Note: every value here is a machine-learned estimate of the named method's result; none was calculated or measured. Some random noise has been added.

When the Ni_i–Mn_i complex in hexagonal BN is treated with ML-hybrid DFT (HSE06), the binding energy for neutral defects (> 0 is attractive) is 2.0 eV.
Entry for a vacancy of Sr next to Mo on Ti's site in tetragonal SrTiO3 (I4/mcm): ML-hybrid DFT (HSE06) binding energy for neutral defects (energy cost of separating the pair) = 0.9 eV.
Here the binding energy of the complex for neutral pair from neutral constituents (positive if bound) for Zn on Ge's site next to interstitial Au in diamond-cubic Ge (Fd-3m) is given by ML-hybrid DFT (HSE06) as 1.5 eV.
Turning to Zn occupying one Si site located at the Si(110)/VN boundary (remark: an idealized interface), the ML-DFT (r2SCAN) dopant segregation energy (positive if the dopant prefers the semiconductor interior to every interface site) amounts to about -1.85 eV.
According to ML-hybrid DFT (HSE06), the trapping energy (energy released when the neutral cluster binds one more neutral interstitial) for an extra O atom between lattice sites attached to the vacancy-centred SeV cluster in diamond-cubic Ge (Fd-3m) equals 2.1 eV.
Checked the ML-hybrid DFT (HSE06) pair binding energy (> 0 is attractive) for neutral pair from neutral constituents for a nearest-neighbor Pd_Si–B_Si pair in silicon and got 0.4 eV.
ML-DFT (r2SCAN) minimum segregation energy (interface minus semiconductor interior, at the most favourable site) for an extra Ag atom between lattice sites located at the Ge(111)/TiGe<sub>2</sub> boundary (remark: an idealized interface): about -1.29 eV.
For the E_bind (neutral pair from neutral constituents, positive = bound) of Sb on O's site next to interstitial Ta in Si2N2O (Cmc21), ML-hybrid DFT (HSE06) yields about 4.6 eV.
Checked the ML-DFT (r2SCAN) interfacial dopant segregation energy for the Sn_Si substitutional defect at the buried interface of Mo<sub>3</sub>P-covered Si(111) (remark: an idealized interface) and got -0.2 eV.
